# Estimates from a network trained on simulations for materials that may not exist (not first-principles results)

ML-DFT-r2SCAN run on YSc3Zn4 (P4/mmm), (100)-oriented surface finished: vacuum work function = 3.8 eV